Learned estimates of DFT results (not calculations)

amorphous Ta38Al35Si27 oxide; an ML model of a learned potential; density: 4.4 g/cm³
amorphous Si$_{20.7}$Mg$_{12.7}$Y$_{5}$O$_{61.6}$; an ML model of a learned potential; density: 2.9 g/cm³
amorphous GeSiTe (atomic ratio Ge:Si:Te = 12:6:82); an ML model of a learned potential; density: 5.3 g/cm³
amorphous GeSiSbTeSe (atomic ratio Ge:Si:Sb:Te:Se = 17:18:38:20:7); an ML model of a learned potential; density: 5.1 g/cm³
amorphous P15Ge14Se71; an ML model of a learned potential; density: 3.9 g/cm³
amorphous Si$_{28.29}$Ta$_{3.62}$Y$_{0.99}$O$_{67.11}$; an ML model of a learned potential; density: 2.8 g/cm³
amorphous SiTeS (atomic ratio Si:Te:S = 29:43:28); an ML model of a learned potential; density: 3.3 g/cm³
amorphous Si$_{22.9}$Ta$_{8.9}$O$_{68.2}$; an ML model of a learned potential; density: 3.5 g/cm³
amorphous GaSbSeS (atomic ratio Ga:Sb:Se:S = 16:12:16:56); an ML model of a learned potential; density: 3.6 g/cm³
amorphous Si$_{17.4}$La$_{10.6}$Sr$_{6.4}$Y$_{3.4}$O$_{62.2}$; an ML model of a learned potential; density: 4.3 g/cm³
amorphous Sb47As45Sc8 oxide; an ML model of a learned potential; density: 4.1 g/cm³
amorphous Si$_{31.7}$Mg$_{2.4}$O$_{65.9}$; an ML model of a learned potential; density: 2.2 g/cm³